Machine-learning estimates for possibly hypothetical materials

ML-r2SCAN+rVV10 run on HfZrO4(001) (P21) [ferroelectric hafnia (100)] on a SiC(110) (F-43m) substrate (remark: this method failed a lab check) finished: work of separation (WoS) = 2.95 J m⁻²